Estimated by a model fitted to DFT

ML-predicted r2SCAN+rVV10 run on Fm-3m InTe(111) on Pm-3m PrMg(110) finished: ideal work of separation (W_sep) = 1.77 J m-2
ML-predicted r2SCAN+rVV10 run on Fm-3m YSe(100) on R-3m Ba2NF(0001) (remark: this method failed a lab check: work of separation) finished: ideal work of separation (W_sep) = 0.97 J m-2